- SiO2–YHf interface: ML-DFT (r2SCAN) (remark: a learned potential made the glass) work per unit area to separate the interface without relaxation 3.10 J/m2
- NO2F (C2/c), F vacancy: ML-r2SCAN with HSE06 band edges (remark: further charges may be stable) transition level ε(0/−1) measured from the VBM 4.75 eV